Values estimated by a neural network for materials that may not exist.

compound & method & remark & valence-band edge of KBr above that of TlErS2 [eV] \\
\hline
Fm-3m KBr(100) on R-3m TlErS2(0001) & ML-r2SCAN+rVV10 with HSE06 band edges & 4f levels left out & -2.6 \\